Estimated by a model fitted to DFT

We ran surrogate HSE06 on a single Mn interstitial as a nearest neighbour of an interstitial Li atom in monoclinic HfO2 and found that its association energy for Li_i(+1) + Mn_i(+1) → Li_i–Mn_i(+2) is -0.02 eV.